Compound & Symmetry & Theory & Remark & Result \\
\hline
Fm-3m CsF(100) on I-4 Cu2ZnSnS4(100) & - & ML-r²SCAN+rVV10 with HSE06 band edges & - & VBM of CsF relative to Cu2ZnSnS4 -0.62 eV \\
Y6Be2Cd4Si3O21 & No. 15 & ML-DFT-r2SCAN & - & static dielectric constant 14.3 \\
ReMo6 & I4/mmm & ML-DFT-r2SCAN & - & ħω_p 7.40 eV \\
Cu3Au(111)/calcium titanate (001) (orthorhombic perovskite type) & - & ML-r²SCAN+rVV10 & this method failed a lab check & work of separation W_sep 0.88 J/m^2 \\